# Approximate values from a learned model for known or invented materials

Crystal & Space group & Theory & Bulk elastic modulus [GPa] \\
\hline
Al$_2$GeHgSe$_2$Te$_2$ & C2, #5 & ML-r2SCAN+rVV10 & 33.2 \\